{"compound": "olivine-structured BeAl2O4(101) with a Nb(110) overlayer", "method": "ML-r²SCAN+rVV10", "remark": "this method failed a lab check", "interfacial cleavage energy [J/m2]": 1.9}
{"compound": "FeSi-structured CoSi(110) with a Rh(111) overlayer", "method": "ML-r²SCAN+rVV10", "remark": "this method failed a lab check", "interfacial cleavage energy [J/m2]": 4.3}